Approximate values from a learned model for materials that may not exist (not calculations)

We ran ML-HSE06+SOC on a Ga0.5625In0.4375As/In0.5Al0.5As0.5P0.5 heterostructure, coherently strained to (001)-oriented In0.625Al0.375As (remark: this method failed a lab check) and found that its electron barrier from the first layer into the second is 0.7 eV.
We ran ML-DFT (r2SCAN) on Cs3Pb2C3O9I (space group #12) (remark: without LO-TO splitting) and found that its top optical phonon is 1531 cm⁻¹.